* YSiPdSn2 in P4/nmm, #129: ML-HSE predicted electronic band gap 0.00 eV
* bismuth indium telluride BiIn4Te3 in R-3m, #166: ML-HSE predicted electronic band gap 0.00 eV
* bismuth iron chloride BiFeCl4 in C2/m, #12: ML-HSE predicted electronic band gap 1.99 eV
* Na2Cd4MgSe6 in I-4: ML-HSEsol predicted electronic band gap 2.12 eV
* ordered BeTe0.8Se0.2 in Imm2, #44: ML-HSE predicted electronic band gap 2.62 eV
* AgNaSiTe3 in Cc, #9: ML-HSE predicted electronic band gap 1.78 eV
* radium iron tin oxide Ra3FeSn2O9 in C2/m, #12: ML-HSE predicted electronic band gap 0.44 eV
* LiSrB3S6 in Cc, #9: ML-evGW0 predicted electronic band gap 5.08 eV
* GaAl2Si2As3 in Pmn2_1, #31: ML-HSE predicted electronic band gap 1.61 eV
* calcium thorium oxide Ca3Th2O7 in Fmm2, #42: ML-HSE predicted electronic band gap 5.16 eV
* Gd3In3Te2O13 in P1, #1: ML-HSE predicted electronic band gap 3.32 eV
* Cu2GeP2 in P-3m1, #164: ML-HSE predicted electronic band gap 0.00 eV
* mercury zinc sulfide Hg2ZnS3 in Cmc2_1, #36: an ML model of an optimally tuned hybrid with spin-orbit coupling predicted electronic band gap 1.41 eV
* Zr3Ti2Mn2Pd5Ru3S5 in P-1, #2: ML-HSE predicted electronic band gap 0.00 eV
* Li2NaSbS4 in I-4: ML-HSE predicted electronic band gap 3.38 eV
* ordered Cd0.4Zn0.6Se in C2, #5: ML-HSE predicted electronic band gap 1.99 eV